Approximate values from a learned model for known or invented materials (not simulated directly).

[ML-r²SCAN] tetragonal PdF2(130) surface [I4/m, No. 87], from the bulk band edges: ionization potential = 6.90 eV
[ML-HSE06] monoclinic Tl2GeSe3(10-1) surface [C2/m, No. 12], from the bulk band edges: ionization potential = 5.10 eV
[ML-HSE06] trigonal KTa(PO4)2(02-21) surface [P-3, No. 147], from the bulk band edges: ionization potential = 9.49 eV
[ML-HSE06] monoclinic NiAuSbS3(30-1) surface [P2_1/m, No. 11], from the bulk band edges: ionization potential = 5.76 eV
[ML-r2SCAN+U] AlVIrO6 [P42nm], (110) surface, from the bulk band edges: ionization potential = 6.69 eV
[ML-r²SCAN] monoclinic GdTa3O9(001) surface [C2/m, No. 12], from the bulk band edges: ionization potential = 6.02 eV
[ML-r2SCAN+rVV10] orthorhombic Ag2SiTe2S(100) surface [Cmc2_1, No. 36], from the bulk band edges: ionization potential = 5.03 eV
[ML-HSE06] orthorhombic Ba4ZnGe2N6(010) surface [Fddd, No. 70], from the bulk band edges: ionization potential = 2.55 eV
[ML-r2SCAN+rVV10] Ba2Se3 [Pnma], (210) surface, from the bulk band edges: ionization potential = 4.42 eV
[ML-HSE06] monoclinic BaSi(AsO4)2(20-1) surface [C2/m, No. 12], from the bulk band edges: ionization potential = 9.20 eV
[ML-r2SCAN+rVV10] Cs4MnAs2O8 [P-1], (-111) surface, from the bulk band edges: ionization potential = 3.44 eV
[ML-HSE06] monoclinic Mg3(PO4)2(11-2) surface [C2/c, No. 15], from the bulk band edges: ionization potential = 8.59 eV